# Approximate values from a learned model for materials that may not exist

Q: What does ML-r²SCAN give for Mo3Ga/N-terminated diamond (001)?
A: The interface energy is 3.31 J/m2.

Task: estimate the ML-r²SCAN result for Ta3Sn/6H-SiC (0001).
Answer: interface energy 1.58 J/m2

Q: What does ML-r²SCAN give for ScP/O-terminated diamond (111)?
A: The interface energy is -5.22 J/m2.

Q: What does ML-r²SCAN give for HfGe on InGaP2(001)?
A: The interface energy is 0.28 J/m2.

Q: What does ML-r²SCAN give for GdSi/β-Ga2O3 (-201)?
A: The interface energy is -4.09 J/m2.

Task: estimate the ML-r²SCAN result for V3B2/O-terminated diamond (110).
Answer: interface energy -2.30 J/m2

Q: What does ML-r²SCAN give for TaAl3/Cd2SeTe (001)?
A: The interface energy is 1.06 J/m2.

Q: What does ML-r²SCAN give for TiB2/Si (001), with interfacial Ge?
A: The interface energy is 2.23 J/m2.

Task: estimate the ML-r²SCAN result for Rh2Si/AlSb (001).
Answer: interface energy 0.47 J/m2

Q: What does ML-r²SCAN give for TaMoN/BAs (110)?
A: The interface energy is 0.59 J/m2.

Q: What does ML-r²SCAN give for NiGe/c-BN (001)?
A: The interface energy is 4.59 J/m2.

Q: What does ML-r²SCAN give for TiSb/AlGaSb2 (001)?
A: The interface energy is 0.79 J/m2.

Task: estimate the ML-r²SCAN result for NbCrN/Si (111).
Answer: interface energy 0.42 J/m2

Q: What does ML-r²SCAN give for Pd/diamond (110)?
A: The interface energy is 3.78 J/m2.

Task: estimate the ML-r²SCAN result for YB12/3C-SiC (001).
Answer: interface energy 2.07 J/m2

Q: What does ML-r²SCAN give for MoSi2 on c-BN(110)?
A: The interface energy is 4.34 J/m2.

Q: What does ML-r²SCAN give for LaPd5/AlSb (001)?
A: The interface energy is -0.69 J/m2.

Task: estimate the ML-r²SCAN result for Zr2Si/F-terminated diamond (111).
Answer: interface energy -3.84 J/m2

Q: What does ML-r²SCAN give for VGe2 on CdTe(001)?
A: The interface energy is 1.12 J/m2.

Q: What does ML-r²SCAN give for NbSi2/GaP (110)?
A: The interface energy is 1.42 J/m2.

Task: estimate the ML-r²SCAN result for Ta2Si/GaAs (001).
Answer: interface energy 1.34 J/m2

Task: estimate the ML-r²SCAN result for ZrSi2 on InGaAs2(001).
Answer: interface energy -0.10 J/m2

Task: estimate the ML-r²SCAN result for Ni2B/BAs (001).
Answer: interface energy 1.39 J/m2

Task: estimate the ML-r²SCAN result for Cu on CdZnTe2(110).
Answer: interface energy 1.06 J/m2

Q: What does ML-r²SCAN give for ZrRuSi/6H-SiC (0001)?
A: The interface energy is 1.77 J/m2.

Task: estimate the ML-r²SCAN result for TaIr/β-Ga2O3 (001).
Answer: interface energy 0.85 J/m2

Task: estimate the ML-r²SCAN result for Ti3Rh5 on BP(001).
Answer: interface energy 1.23 J/m2

Task: estimate the ML-r²SCAN result for IrGa on CdZnTe2(001).
Answer: interface energy 0.78 J/m2

Task: estimate the ML-r²SCAN result for PdGa on Si(111), with segregated F.
Answer: interface energy -0.34 J/m2

Task: estimate the ML-r²SCAN result for YB12/6H-SiC (000-1).
Answer: interface energy 1.58 J/m2

Q: What does ML-r²SCAN give for TaN/ZnSe (001)?
A: The interface energy is -0.74 J/m2.

Q: What does ML-r²SCAN give for MgRh on GaP(110)?
A: The interface energy is 0.02 J/m2.